Rh4In2PdSn in P4/mmm was studied in ML-r2SCAN meta-GGA, where its B_0 equals 185 GPa.